Estimated by a model fitted to DFT

{"compound": "Al(100) [Fm-3m] on top of TiS3(001) [P2_1/m]", "method": "estimated r²SCAN+rVV10", "remark": "this method failed a lab check: work of separation", "ideal work of separation [J m-2]": 0.8}